| compound | symmetry | theory | estimated E_gap [eV] |
|---|---|---|---|
| AuTeSe | #62 | ML-r2SCAN+rVV10 | 0.00 |
| LaSc7SiNi3C2 | #146 | ML-DFT-r2SCAN | 0.00 |
| Mn3V9InPt3O9 | #123 | ML-DFT-r2SCAN | 0.00 |
| GaCo2Ni3Pd4Au2 | #166 | ML-DFT-r2SCAN | 0.00 |